Estimates for ideal, clean interfaces

Compound & Theory & Remark & Result \\
\hline
P-3m1 MgBr$_{2}$(0001) with a R-3c Ga$_{2}$O$_{3}$(0001) overlayer & estimated r2SCAN+rVV10 & - & interface separation energy 0.28 J/m^2 \\
Cmcm Pd$_{3}$Te$_{2}$(010) with an I4/mcm Zr$_{2}$Ni(211) overlayer & estimated r2SCAN+rVV10 & - & interface separation energy 3.33 J/m^2 \\
P6$_{3}$mc InN(10-10) with a Cmcm CsCuO(110) overlayer & estimated r2SCAN+rVV10 & - & interface separation energy 0.73 J/m^2 \\
Fm-3m Al(110) with a C2/m Ni$_{3}$Sn$_{4}$(100) overlayer & estimated r2SCAN+rVV10 & - & interface separation energy 2.78 J/m^2 \\
Fm-3m TaC(100) with a Fm-3m Rh(100) overlayer & estimated r2SCAN+rVV10 & - & interface separation energy 3.81 J/m^2 \\
I4/mmm TiGa$_{3}$(001) with a C2/m Ni$_{3}$Sn$_{4}$(100) overlayer & estimated r2SCAN+rVV10 & - & interface separation energy 2.79 J/m^2 \\
Sr(111)/BaSO$_{4}$(100) (baryte structure) & estimated r2SCAN+rVV10 & this method failed a lab check: a work of adhesion's change between two substrates & work of interfacial separation per unit area 0.98 J/m^2 \\
P2$_{1}$/c TaON(100) with a Fm-3m Ni(100) overlayer & estimated r2SCAN+rVV10 & this method failed a lab check: work of separation & interface separation energy 1.69 J/m^2 \\
Hf(0001) on Ta2C(01−12) (anti-CdI2 structure) & estimated r2SCAN+rVV10 & this method has passed no lab check, and failed one on pairs that react & work of interfacial separation per unit area 4.01 J/m^2 \\
P6/mmm NbB$_{2}$(10-11) with a Pmmn Cu$_{3}$Sn(021) overlayer & estimated r2SCAN+rVV10 & - & interface separation energy 2.29 J/m^2 \\
Sc(0001)/C-terminated WC(0001) (tungsten carbide structure) & estimated r2SCAN+rVV10 & this method has passed no lab check, and failed one on pairs that react & work of interfacial separation per unit area 7.85 J/m^2 \\
C2/m Ni$_{3}$Sn$_{4}$(100) with a Pmmn Cu$_{3}$Al(001) overlayer & estimated r2SCAN+rVV10 & - & interface separation energy 2.89 J/m^2 \\
P6$_{3}$/mmc Ti(0001) with a Pm-3m Ba$_{3}$SnO(100) overlayer & estimated r2SCAN+rVV10 & - & interface separation energy 1.96 J/m^2 \\
F-43m YNiBi(110) with a R-3m MgAl$_{2}$Se$_{4}$(0001) overlayer & estimated r2SCAN+rVV10 & - & interface separation energy 0.37 J/m^2 \\
R-3m Bi(01-15) with a P4/mmm NbRu(110) overlayer & estimated r2SCAN+rVV10 & - & interface separation energy 2.24 J/m^2 \\
R-3m SrNiF$_{6}$(11-20) with a Fm-3m Pd(111) overlayer & estimated r2SCAN+rVV10 & this method failed a lab check: work of separation & interface separation energy 1.35 J/m^2 \\
I4/mcm W$_{5}$Si$_{3}$(100) with a Cmcm NiB(110) overlayer & estimated r2SCAN+rVV10 & - & interface separation energy 3.4 J/m^2 \\
P63/mmc Mg(10-11) on Ccce AuSn4(001) & estimated r2SCAN+rVV10 & - & interface separation energy 1.3 J/m^2 \\
Cmc21 MoP2(111) on P63/m Nb3Se4(10-10) & estimated r2SCAN+rVV10 & - & interface separation energy 1.53 J/m^2 \\
Fm-3m Li$_{2}$Te(111) with a R-3m KNdTe$_{2}$(0001) overlayer & estimated r2SCAN+rVV10 & - & interface separation energy 0.45 J/m^2 \\
P6$_{3}$/mmc ZrNi$_{3}$(10-10) with a C2/m Ti$_{8}$Se$_{3}$(001) overlayer & estimated r2SCAN+rVV10 & - & interface separation energy 3.56 J/m^2 \\
Pbcn Mo2C(101) on P63/mmc Dy(0001) & estimated r2SCAN+rVV10 & - & interface separation energy 3.87 J/m^2 \\
Fm-3m CoSi$_{2}$(111) with an Im-3m Cs(110) overlayer & estimated r2SCAN+rVV10 & - & interface separation energy 1.15 J/m^2 \\
Pnnm CuSe$_{2}$(001) with a Pnma TiSi(001) overlayer & estimated r2SCAN+rVV10 & - & interface separation energy 2.11 J/m^2 \\